Estimates for ideal, clean interfaces

With ML-r2SCAN+rVV10, we obtain for an orthorhombic CrB (010)/orthorhombic BiInO3 (110) junction (remark: this method failed a lab check: work of separation) a work of interfacial separation of 1.76 J m-2.
Calculations on a trigonal Sb2Te (0001)/hexagonal Co (10-11) junction with ML-r2SCAN+rVV10 yield a work of interfacial separation of 1.75 J m-2.
Calculations on a tetragonal Hf2Si (101)/tetragonal Ni2B (101) junction with ML-r2SCAN+rVV10 yield a work of interfacial separation of 4.58 J m-2.
Calculations on Fm-3m TiN(100) on Cmcm V2B3(111) with ML-r2SCAN+rVV10 yield a work of interfacial separation of 2.54 J m-2.
Calculations on a cubic BaNbO3 (100)/hexagonal Ru (10-10) junction with ML-r2SCAN+rVV10 yield a work of interfacial separation of 3.12 J m-2.
Calculations on a cubic HfC (100)/hexagonal Tb (10-11) junction with ML-r2SCAN+rVV10 yield a work of interfacial separation of 2.51 J m-2.
With ML-r2SCAN+rVV10, we obtain for a zinc-blende ZnTe (100)/kesterite Cu2ZnGeTe4 (100) junction a work of interfacial separation of 1.23 J m-2.
Calculations on Fm-3m Rh(100) on I41/amd Sn(101) with ML-r2SCAN+rVV10 yield a work of interfacial separation of 3.8 J m-2.
With ML-r2SCAN+rVV10, we obtain for a trigonal MgBe2N2 (0001)/spinel Mg2GeO4 (111) junction a work of interfacial separation of 1.57 J m-2.
Calculations on Pna21 BiInO3(100) on Pnma SrSnO3(010) with ML-r2SCAN+rVV10 yield a work of interfacial separation of 1.41 J m-2.
Calculations on a cubic C (111)/cubic GaP (111)B junction with ML-r2SCAN+rVV10 yield a work of interfacial separation of 3.76 J m-2.
With ML-r2SCAN+rVV10, we obtain for a trigonal SiTe2 (0001)/cubic BAs (111)A junction (remark: this method failed a lab check: work of separation) a work of interfacial separation of 1.19 J m-2.
With ML-r2SCAN+rVV10, we obtain for a cubic Laves phase PrPt2 (110)/hexagonal Zr5Si3 (10-10) junction a work of interfacial separation of 4.06 J m-2.
With ML-r2SCAN+rVV10, we obtain for a rhombohedral CaCO3 (10-14)/cubic SrO (100) junction a work of interfacial separation of 0.5 J m-2.
Calculations on a cubic MgTe2 (100)/cubic Sc4C3 (100) junction with ML-r2SCAN+rVV10 yield a work of interfacial separation of 2.3 J m-2.
With ML-r2SCAN+rVV10, we obtain for a bcc Nb (110)/cubic Fe (110) junction a work of interfacial separation of 5 J m-2.